According to ML-r2SCAN, the interface between Y₂Au and 6H-SiC (0001) has a γ_int of 1.28 J m⁻².
According to ML-r2SCAN+U, Ti₄Tc₂MoO₁₄ (P4₂/mnm, #136) has an effective mass of electrons of 2.9 m_0.
According to ML-r2SCAN+rVV10, SnTaS3 (Pnma) has a shear modulus G of 21.0 GPa.
According to ML-r2SCAN+rVV10, K₃Na₅Sc₂Sn₂I₁₈ (Cc, #9) has an effective mass of electrons of 6.1 m_0.
At the ML-r2SCAN+U level, a neutral Cr vacancy in CrIO4 (I41md) (Cr-rich) shows a formation enthalpy of 7.79 eV.
According to ML-r2SCAN+rVV10, a neutral P vacancy in Mg3Zn10Cd2P10 (P-4m2) (P-rich) has a formation enthalpy of 2.17 eV.
According to ML-HSE06+D3, BaSe₃O₈ (P4₂/m, #84) has an estimated electronic band gap of 4.91 eV.
According to ML-r2SCAN+rVV10, Mo2CrZn (Fm-3m) has an estimated electronic band gap of 0.00 eV.
At the ML-r2SCAN level, Re₃Mg on a HfSiO₄ substrate (remark: a learned potential made the glass; this method failed a lab check) shows an effective metal work function of 3.80 eV.
According to ML-HSE06, TaB2 (Pnma) has a formation energy per atom of -0.60 eV atom⁻¹.
At the ML-r2SCAN level, ScTiCo₃₀B₂P₃₀ (P2/m, #10) shows a formation energy per atom of -0.53 eV atom⁻¹.
According to ML-r2SCAN, Cs₄SiS₄ (P4₂/nmc, #137) (remark: without LO-TO splitting) has a highest phonon wavenumber at q = 0 (without LO–TO splitting) of 500 cm^-1.
According to ML-r2SCAN+rVV10, LaPoCl (Pmmn) has an estimated electronic band gap of 1.50 eV.
According to an ML model of a learned potential, glassy 35.4La₂O₃·22Al₂O₃·42.5SiO₂ has a density ρ of 4.51 g cm⁻³.
At the ML-r2SCAN level, amorphous SiO₂/HfO₂ with a mixed-oxide dipole layer (75% Gd, 25% W) (remark: a learned potential made the glass; this method failed a lab check; the HfO2 is largely crystalline) shows a gate threshold voltage shift of -0.310 V.
At the ML-r2SCAN level, amorphous SiO₂/HfO₂ with a mixed-oxide dipole layer (75% Al, 25% Mg) (remark: a learned potential made the glass; this method failed a lab check; the HfO2 is largely crystalline) shows a gate threshold voltage shift of 0.013 V.